Properties predicted by machine learning (not simulated directly):

| compound | space group | system | method | remark | result |
|---|---|---|---|---|---|
| a-Ge$_{0.8}$Si$_{0.2}$O$_{1.22}$N$_{0.52}$/InGaAs$_2$ interface | - | - | ML-r2SCAN with hybrid band edges | a learned potential made the glass; this method failed a lab check | CBO (Ge$_{0.8}$Si$_{0.2}$O$_{1.22}$N$_{0.52}$ minus InGaAs$_2$) 1.8 eV |
| Bi$_2$GaTaO$_7$ | Imma | Ta–Bi exchange defect, charge: 0 | ML-DFT (r2SCAN) | - | formation energy of a close antisite pair 1.6 eV |
| tetragonal CuBS$_2$ (103) with a trigonal MgO$_2$H$_2$ (0001) overlayer | - | - | ML-r2SCAN+rVV10 | this method failed a lab check | interface separation energy 0.2 J m⁻² |
| Ce (001) on a NaF (110) substrate | - | - | ML-r2SCAN+rVV10 with HSE06 band edges | - | barrier height Φ$_{Bn}$ 1.5 eV |
| P63/mmc Re(0001) on Ia-3 Mg3P2(110) | - | - | ML-r2SCAN+rVV10 with HSE06 band edges | this method failed a lab check | barrier height Φ$_{Bn}$ 0.2 eV |
| Sc$_2$Co$_3$Pt | P6$_3$/mmc | - | ML-DFT (r2SCAN) | - | plasma energy 2.8 eV |
| TaAlNi$_6$Ir$_9$Ru$_{12}$ (12-31) surface | P-6 | - | ML-DFT (r2SCAN) | - | r²SCAN ΔE$_{ads}$(F) -1.0 eV |
| KCu$_2$NbSe$_4$ | Ama2 | - | ML-r2SCAN and r2SCAN+rVV10 | - | static dielectric constant 10 |
| Ac$_9$Ga$_6$CuNi$_2$ | R-3m | neutral V$_{Ga}$ defect, gallium chemical potential at its upper limit | ML-DFT (r2SCAN) | - | formation energy E$_f$ 1.3 eV |
| glassy ZrO$_2$–HfO$_2$–SrO (48 mol% ZrO$_2$, 29 mol% HfO$_2$, 23 mol% SrO) | - | - | ML-r2SCAN+rVV10 | a learned potential made the glass | volumetric mass density 6.3 g cm⁻³ |
| C$_{15}$H$_{13}$NO$_7$Cr | P-1 | - | ML-r2SCAN+rVV10 | - | estimated energy band gap 2.4 eV |
| KBH$_4$ | P4$_2$/nmc | Ca$_{K}$ defect | ML-hybrid DFT (HSE06) | further charges may be stable | E(+/0) - E$_{VBM}$ 6.5 eV |
| glassy In$_2$O$_3$-ZnO-SnO$_2$ (molar ratio 37:49.3:13.7) | - | - | ML-DFT (r2SCAN) | a learned potential made the glass | dielectric constant κ (static) 15 |
| crystalline Mo$_3$ZrN$_4$ on a-Al$_2$O$_3$ | - | - | ML-DFT (r2SCAN) | a learned potential made the glass | rigid work of separation 1.6 J m⁻² |
| Ba$_2$TiO(PO$_4$)$_2$ | P3$_1$ | - | ML-r2SCAN+U | - | m$_h$* 10 m_0 |
| TaAg$_8$Ge$_7$Si$_8$P$_{24}$ | Cm | - | ML-DFT (r2SCAN) | - | estimated energy band gap 0.0 eV |
| Ru | P6$_3$/mmc | dilute-limit Hf incorporation | ML-DFT (r2SCAN) | - | heat of solution with respect to the pure elemental solute -0.5 eV |
| UMo7 | P4/mmm | - | ML-DFT (PBEsol) | - | electrical resistivity at 300 K 13 uOhm cm |
| NiMn$_2$GaO$_6$ | P1 | - | ML-r2SCAN+U | - | m$_e$* 1.5 m_0 |
| Sc$_{10}$Si$_3$Sb$_3$ | P-62m | - | ML-r2SCAN, quasi-harmonic to first order | - | r2SCAN-calculated average linear thermal expansivity at T = 300 K 11 10⁻⁶/K |
| amorphous Si84B16 oxynitride with 38% N | - | - | ML-r2SCAN with HSE06's shift | a learned potential made the glass; this method failed a lab check | estimated optical band gap (Tauc) 5.3 eV |
| Os(0001) on BaO-ended BaTiO3(001) (cubic perovskite structure) | - | - | ML-r2SCAN+rVV10 with HSE06 band edges | - | barrier height Φ$_{Bn}$ 2.5 eV |
| NbGe$_8$ (301) surface | I4/mmm | - | ML-DFT (r2SCAN) | - | r²SCAN adsorption energy of HCOO -1.8 eV |
| Pd (100)/1L-MoTe$_2$ contact | - | - | ML-r2SCAN+rVV10 with HSE06 band edges | this method failed a lab check | barrier height Φ$_{Bn}$ 0.9 eV |
| ReNb on a-Al$_2$O$_3$ | - | - | ML-DFT (r2SCAN) | a learned potential made the glass | rigid work of separation 2.7 J m⁻² |
| LiMg$_2$GaS$_4$ | P4$_2$/mcm | - | ML-hybrid DFT (HSE06) | - | electronic contribution to the dielectric constant 4.2 |
| Pbcn Mo2C(010) on Pnma CsPbBr3(010), fit 2 | - | - | ML-r2SCAN+rVV10 with HSE06 band edges | this method failed a lab check | barrier height Φ$_{Bn}$ 0.8 eV |
| Sr$_3$La$_3$Zn$_2$IrO$_{12}$ | Cm | - | ML-DFT (r2SCAN) | - | estimated energy band gap 0.3 eV |
| La$_7$CoTe$_4$P$_4$ | I4mm | - | ML-r2SCAN+rVV10 | - | estimated energy band gap 0.0 eV |
| EuPtAsO$_6$ | P1 | - | ML-DFT (r2SCAN) | - | m$_h$* 5 m_0 |
| LaTl | Pm-3m | - | ML-r2SCAN+rVV10 | - | bulk modulus 53 GPa |
| SrCaNb$_8$O$_{12}$ | Immm | - | ML-hybrid DFT (HSE06) | - | estimated energy band gap 0.0 eV |